Estimates, from a fitted model

For each compound: ML-estimated band gap [eV]; ML-estimated indentation hardness [GPa]; ML-estimated bulk modulus [gigapascals]
CdSe0.14S0.86 [Cmc21, No. 36] 2.3 1.2 60
Cu0.5GePb1.4875Ba0.2625S4 1.7 1.8 39
SrLuAgS3 2.7 2.3 61
Cs0.97K0.03PCuSe3 [Cmcm, No. 63] 1.9 1.6 19
MnSr0.1Au1.9F12 2.4 1.7 18
CsLaNb1.9Ta0.1O7 3.5 5.5 75
Mo0.95V0.05S2 1.8 5.7 55
H20C2.85Te0.15N4O10 4.9 0.77 18
K0.1Rb0.9SmC2O6 5.7 3.4 55
Ba2ScBiO5 3.1 5.2 80
KBaAs 1.0 1.6 26
Li4Mg3BeAs4 1.6 4.8 48
Ga0.95Hg0.05Sb0.88Te0.12 0.67 3.8 56
SnHfSe3 [Pnma] 1.0 1.3 31
MnVS3 0.9 3.2 62
V2Pb4S6O21 [Fdd2, No. 43] 3.1 2.2 38
Na0.95Rb0.05I 5.7 0.16 16
TiSbRh 1.4 6.4 140
LaI2.55Br0.45 [P63/m, No. 176] 3.8 0.9 25
Sn0.98In0.02Te 0.24 0.51 37
Sr0.06Zn0.94O 3.2 4.9 130
CuPRhS4 1.5 3.5 53
Mg0.17Mn0.83SiN2 3.8 14 180
Ho4Zn3In6S18 2.6 3.4 63
MnSiS0.4N1.6 [Pna21] 3.2 11 140
Li9N0.67S3.33 3.3 2.7 44
Na2Sm2Pb3O10 2.4 4.6 110
Sr2ZrIrO6 0.9 10 170
Ho0.05Er1.95Ga0.33SbS5 1.8 2.9 61
CoAsIrO5 [P-1, No. 2] 2.5 7.0 120
ScCu0.9Co0.1O2 3.7 6.2 150
EuScAgSe3 [Cmcm, No. 63] 1.4 1.8 55